Within ML-r²SCAN, Pt2CdCa2 (#127) is found to have a cohesive energy with spin-orbit coupling of 3.90 eV/atom.